Predictions of a model fitted to DFT for known or invented materials (not simulated directly):

compound, theory, remark, formation energy [eV/atom]
amorphous La0.46Y0.39Sr0.15O1.425, ML-r2SCAN+rVV10, a learned potential made the glass, -3.61
amorphous Ag8Te92, ML-r2SCAN+rVV10, a learned potential made the glass, 0.12
"amorphous AlBLaOxNy (Al:B:La = 55:33:12, O:N = 55:45)", ML-r2SCAN+rVV10, a learned potential made the glass, -2.23
amorphous S30Ta58Zr12, ML-r2SCAN+rVV10, a learned potential made the glass, -0.59